amorphous Al52Si33Mg11La4 oxide / ML-hybrid DFT (HSE06) (remark: a learned potential made the glass) / estimated band gap E<sub>g</sub> including band-tail states 5.5 eV
K<sub>5</sub>O<sub>12</sub>Y<sub>3</sub> in P-1 / ML-r2SCAN+U / incompressibility 61 GPa
LiF(100)/Na<sub>2</sub>Se(111) heterojunction / ML-r2SCAN+rVV10 with HSE06 band edges / valence band offset ΔE<sub>v</sub> (positive if lower in the substrate) -5.1 eV
R-3m NaInSe2(10-14) on Pnma Ca2Ge(001) / ML-r2SCAN+rVV10 with HSE06 band edges / valence band offset ΔE<sub>v</sub> (positive if lower in the substrate) -2.1 eV
InAs(100)/HfPt<sub>3</sub> interface / ML-r2SCAN with HSE06 band edges (remark: this method failed a lab check) / n-type SBH -0.3 eV
InHfSbS5 in Pnma / ML-r2SCAN and HSE06 / ion-clamped dielectric constant 7.5
amorphous Si<sub>47</sub>Co<sub>53</sub> (mass density 2.488 g cm⁻³) / ML-r2SCAN+rVV10 (remark: a learned potential made the glass) / energy of formation ΔE<sub>f</sub> -0.1 eV per atom
Al<sub>2</sub>MgSe<sub>4</sub> in I-42m / ML-DFT (r2SCAN) / m<sub>h</sub> 1.3 m_e